# Surrogate-model predictions for known or invented materials

Task: estimate the ML-r²SCAN result for Sc2PtGa2 in P4/mbm.
Answer: ΔHf -0.93 eV/atom

Q: What does ML-HSE give for the (112̄) face of monoclinic Zn₂HgTe₃ in Cc (from the bulk band edges)?
A: The ionisation energy is 5.47 eV.

Task: estimate the ML-r²SCAN result for the (310) face of tetragonal TiZr₄C₄ in I4/m.
Answer: γ_surf 1.84 J/m²

Q: What does ML-r²SCAN+rVV10 give for Os(0001) on Ta-ended TaN(0001) (ε-TaN structure) (remark: this method failed a lab check)?
A: The W_sep is 6.59 J/m².

Q: What does ML-r²SCAN+rVV10 with HSE06 band edges give for the YF₃(101) [Pnma]/HfS₃(001) [P2₁/m] heterojunction, fit 2?
A: The valence band offset Ev(YF₃) − Ev(HfS₃) is -4.18 eV.

Q: What does ML-r²SCAN give for monoclinic ZnBiF₅ in C2/c?
A: The high-frequency dielectric constant is 2.66.

Task: estimate the ML-HSE06 with spin-orbit coupling where it matters, over all directions result for monoclinic Ca₂GeSiN₄ in Pc.
Answer: conduction-band effective mass 0.42 m_e

Q: What does ML-r²SCAN give for CdS(0001) with a ZrW₂ overlayer?
A: The interfacial energy is -0.43 J/m².

Q: What does an ML model of the study of adsorption in HSE06+D4 (starting from r²SCAN's structures) give for the (0001) surface of Sr5Ta4O15 in P-3m1?
A: The HSE06-D4 adsorption energy of OH is 2.22 eV.

Q: What does ML-r²SCAN give for a neutral O vacancy in LiNdW2O8 in C2/m (O-rich)?
A: The formation energy is 5.25 eV.

Task: estimate the ML model of a learned potential result for a-Ga–Ge–Te (4 at.% Ga, 15 at.% Ge and 81 at.% Te).
Answer: density 5.43 g/cm^3

Task: estimate the ML-r²SCAN+rVV10 with HSE06 band edges result for S-site N in trigonal SnSeS in P3m1 (remark: further charges may be stable).
Answer: (-1/0) thermodynamic transition level above the valence band edge 0.92 eV